Machine-learning estimates, not calculations

Cu3Au(111) on a Sr-terminated SrMoO3(001) substrate / ML-estimated r²SCAN+rVV10 (remark: this method has passed no lab check, and failed one on pairs that react) / separation work: 1.3 J/m²
Rh(111) (Fm-3m) on top of Pt3Si(11-1) (C2/m) / ML-estimated r²SCAN+rVV10 / ideal work of separation (W_sep): 4.3 J/m²
CdSe(100) (F-43m) on top of Cu2SiS3(010) (Cc) / ML-estimated r²SCAN+rVV10 / ideal work of separation (W_sep): 0.3 J/m²
Ru(0001) (P6_3/mmc) on top of Pt3Si(10-1) (C2/m) / ML-estimated r²SCAN+rVV10 / ideal work of separation (W_sep): 3.9 J/m²
Al(100) (Fm-3m) on top of NdGa2(10-11) (P6/mmm) / ML-estimated r²SCAN+rVV10 / ideal work of separation (W_sep): 2 J/m²
TmAu(111) (Pm-3m) on top of GeO2(10-11) (P3_121) / ML-estimated r²SCAN+rVV10 (remark: this method failed a lab check: work of separation) / ideal work of separation (W_sep): 3.3 J/m²
TaB(001) (Cmcm) on top of In2Ge2O7(111) (C2/m) / ML-estimated r²SCAN+rVV10 (remark: this method failed a lab check: work of separation) / ideal work of separation (W_sep): 3.1 J/m²
Pm-3m NbIr3(100) on Fm-3m NaF(100) / ML-estimated r²SCAN+rVV10 (remark: this method failed a lab check: work of separation) / ideal work of separation (W_sep): 0.7 J/m²
BaMg2Bi2(0001) (P-3m1) on top of MoTe2(0001) (P6_3/mmc) / ML-estimated r²SCAN+rVV10 / ideal work of separation (W_sep): 0.4 J/m²
PtAl(100) (P2_13) on top of RuIn3(001) (P4_2/mnm) / ML-estimated r²SCAN+rVV10 (remark: this method failed a lab check: work of separation) / ideal work of separation (W_sep): 2.2 J/m²
YCu5(10-10) (P6/mmm) on top of CaAg(010) (Cmcm) / ML-estimated r²SCAN+rVV10 / ideal work of separation (W_sep): 2 J/m²
YFeO3(100) (Pnma) on top of Ca2Nb2O7(110) (Fd-3m) / ML-estimated r²SCAN+rVV10 / ideal work of separation (W_sep): 1.2 J/m²
Fe(110) on a TiAl-terminated Ti3AlC(001) substrate / ML-estimated r²SCAN+rVV10 (remark: this method has passed no lab check, and failed one on pairs that react) / separation work: 3.8 J/m²
TiTc(110) (Pm-3m) on top of LaPd3(110) (Pm-3m) / ML-estimated r²SCAN+rVV10 / ideal work of separation (W_sep): 3.9 J/m²
Pt(100) (Fm-3m) on top of FeNi3(100) (Pm-3m) / ML-estimated r²SCAN+rVV10 / ideal work of separation (W_sep): 5.3 J/m²
Ir2Si(010) (Pnma) on top of Mo(110) (Im-3m) / ML-estimated r²SCAN+rVV10 / ideal work of separation (W_sep): 5.8 J/m²